Machine-learning estimates for known or invented materials:

Ti3Ni4 (space group I4/mmm), (110) surface by ML-r2SCAN meta-GGA -> E_vac − E_F 4.35 eV